Estimated by a model fitted to DFT

Formula & Method & Remark & Result \\
\hline
tetragonal Ba2HfS4(001)/cubic RbF(100) interface & surrogate r2SCAN+rVV10 & - & separation work 0.4 J m-2 \\
tetragonal Sn(110)/orthorhombic CaAg(001) interface & surrogate r2SCAN+rVV10 & - & separation work 1.7 J m-2 \\
cubic BN(110)/rhombohedral CdCN2(01-12) interface & surrogate r2SCAN+rVV10 & - & separation work 1.6 J m-2 \\
cubic Fe4N(111)/α-W(110) interface & surrogate r2SCAN+rVV10 & - & separation work 5.4 J m-2 \\
cubic ScB12(110)/B2 VTc(110) interface & surrogate r2SCAN+rVV10 & - & separation work 5.5 J m-2 \\
P21/c LaTaO4(001) on Fm-3m BaF2(111) & surrogate r2SCAN+rVV10 & - & separation work 0.9 J m-2 \\
Na(110)/YTaO4(010) interface & surrogate r2SCAN+rVV10 & this method failed a lab check: a work of adhesion's change between two substrates & ideal work of separation (W_sep) 0.7 J m-2 \\
orthorhombic Cu3Sn(001)/trigonal La2O2Se(0001) interface & surrogate r2SCAN+rVV10 & this method failed a lab check: work of separation & separation work 0.6 J m-2 \\
antiperovskite Ti3InN(100)/rhombohedral KErS2(10-14) interface & surrogate r2SCAN+rVV10 & this method failed a lab check: work of separation & separation work 1.5 J m-2 \\
Pnma MoGe2(001) on Fm-3m Ir(111) & surrogate r2SCAN+rVV10 & - & separation work 4.3 J m-2 \\
I4/mmm MoSi2(110) on P42/mnm TaO2(101) & surrogate r2SCAN+rVV10 & - & separation work 2.2 J m-2 \\
Co(0001)/BaO-terminated BaTiO3(001) interface & surrogate r2SCAN+rVV10 & this method failed a lab check: a work of adhesion's change between two substrates & ideal work of separation (W_sep) 0.8 J m-2 \\
Fm-3m Ir(100) on P63/mmc Ti2GaC(0001) & surrogate r2SCAN+rVV10 & - & separation work 7 J m-2 \\
P-3m1 SrZn2As2(10-11) on P4mm PbTiO3(100) & surrogate r2SCAN+rVV10 & - & separation work 1.1 J m-2 \\
cubic Fe(100)/cubic Ti2C(100) interface & surrogate r2SCAN+rVV10 & - & separation work 3.6 J m-2 \\
orthorhombic perovskite SrRuO3(010)/fcc Rh(110) interface & surrogate r2SCAN+rVV10 & - & separation work 3.2 J m-2 \\